Surrogate-model predictions

formula  functional  remark  work of separation [J/m²]
Ru<sub>5</sub>Si<sub>3</sub>(110)/ZnSnP<sub>2</sub>(110) junction  surrogate r²SCAN+rVV10  this method failed a lab check: work of separation  3.01
P4/mmm FePt(001) on Cmcm SrSn(001)  surrogate r²SCAN+rVV10  -  2.24